Machine-learning estimates, not calculations

## MoGe2 (101)/Ge2ON2 (110) stack
surrogate r²SCAN+rVV10 results
remark: this method failed a lab check: work of separation
interface separation energy: 1.9 J m⁻²

## Hf2Te (100)/Mo5Si3 (100) stack
surrogate r²SCAN+rVV10 results
interface separation energy: 2.8 J m⁻²

## ScPt3 (111)/VIr3 (111) stack
surrogate r²SCAN+rVV10 results
interface separation energy: 5.2 J m⁻²

## La10Si8O3 (10-10)/SrAl4O7 (100) stack
surrogate r²SCAN+rVV10 results
remark: this method failed a lab check: work of separation
interface separation energy: 1.1 J m⁻²

## Na (110) on top of PtSi (210) (MnP type)
surrogate r²SCAN+rVV10 results
remark: this method has passed no lab check, and failed one on pairs that react
work of interfacial separation per unit area: 1.7 J m⁻²

## Mo3Ge (100)/TiAl (001) stack
surrogate r²SCAN+rVV10 results
interface separation energy: 4.6 J m⁻²

## rhombohedral CuAlO2 (01-12)/Ge3N4 (10-10) stack
surrogate r²SCAN+rVV10 results
interface separation energy: 1.4 J m⁻²

## P4/nmm InBi(001) on Fm-3m Ir(111)
surrogate r²SCAN+rVV10 results
interface separation energy: 2.3 J m⁻²

## TiN (100)/ZnSb2O6 (100) stack
surrogate r²SCAN+rVV10 results
remark: this method failed a lab check: work of separation
interface separation energy: 2.6 J m⁻²

## α-W (100)/ZrSiO4 (110) stack
surrogate r²SCAN+rVV10 results
remark: this method failed a lab check: work of separation
interface separation energy: 1.9 J m⁻²

## Fm-3m Rh(110) on Fm-3m ScS(100)
surrogate r²SCAN+rVV10 results
interface separation energy: 2.9 J m⁻²

## TiSb2 (110)/TaO2 (101) stack
surrogate r²SCAN+rVV10 results
interface separation energy: 1.9 J m⁻²

## P213 RuSi(100) on Fm-3m LiI(100)
surrogate r²SCAN+rVV10 results
interface separation energy: 0.7 J m⁻²

## In (001)/MgAg (111) stack
surrogate r²SCAN+rVV10 results
interface separation energy: 1.7 J m⁻²

## Fm-3m Au(100) on P6/mmm YSi2(10-11)
surrogate r²SCAN+rVV10 results
interface separation energy: 2.2 J m⁻²

## NbSe2 (0001)/FeSn (0001) stack
surrogate r²SCAN+rVV10 results
interface separation energy: 1.4 J m⁻²

## Cu2HgSiTe4 (001)/ZrSiO4 (110) stack
surrogate r²SCAN+rVV10 results
interface separation energy: 0.4 J m⁻²

## V2MoO8 (010)/BaCu2Se2 (100) stack
surrogate r²SCAN+rVV10 results
interface separation energy: 1.3 J m⁻²

## AuSn4 (010)/Co2FeAl (100) stack
surrogate r²SCAN+rVV10 results
interface separation energy: 3.4 J m⁻²

## Fm-3m Li2O(111) on P-3m1 ZrS2(0001)
surrogate r²SCAN+rVV10 results
interface separation energy: 0.4 J m⁻²

## V3Si (100)/ZrS (001) stack
surrogate r²SCAN+rVV10 results
interface separation energy: 1.9 J m⁻²

## Zn (0001) on top of W5Si3 (101) (W5Si3 type)
surrogate r²SCAN+rVV10 results
remark: this method has passed no lab check, and failed one on pairs that react
work of interfacial separation per unit area: 2.7 J m⁻²

## PtGe (011)/PdTe (10-10) stack
surrogate r²SCAN+rVV10 results
interface separation energy: 1.5 J m⁻²

## Sr3Sn2O7 (100)/SiSe2 (110) stack
surrogate r²SCAN+rVV10 results
interface separation energy: 0.3 J m⁻²

## ScSe (100)/ScPt (110) stack
surrogate r²SCAN+rVV10 results
interface separation energy: 1.2 J m⁻²

## TiGe2 (111)/Sc2C (01-11) stack
surrogate r²SCAN+rVV10 results
interface separation energy: 2.6 J m⁻²

## Pm-3n W(100) on R-3c AlF3(01-12)
surrogate r²SCAN+rVV10 results
remark: this method failed a lab check: work of separation
interface separation energy: 0.9 J m⁻²

## Cmcm YSi(010) on Fm-3m Pd(100)
surrogate r²SCAN+rVV10 results
interface separation energy: 3.7 J m⁻²

## PdAs2 (110)/Pr2O2Te (103) stack
surrogate r²SCAN+rVV10 results
remark: this method failed a lab check: work of separation
interface separation energy: 0.9 J m⁻²

## Cr (110) on top of TiO2 (101) (rutile structure)
surrogate r²SCAN+rVV10 results
remark: this method failed a lab check: a work of adhesion's change between two substrates
work of interfacial separation per unit area: 2.2 J m⁻²

## ScB2 (0001)/LaH2 (111) stack
surrogate r²SCAN+rVV10 results
interface separation energy: 3.6 J m⁻²

## YH2 (110)/Hf2Si (211) stack
surrogate r²SCAN+rVV10 results
interface separation energy: 1.8 J m⁻²